* LiLaSb$_2$S$_4$ (space group P2$_1$): ML-HSE06 hybrid DFT predicted band gap E$_g$ 0.90 eV
* CsScPo$_2$ (space group P6$_3$/mmc): ML-HSE06 hybrid DFT predicted band gap E$_g$ 1.24 eV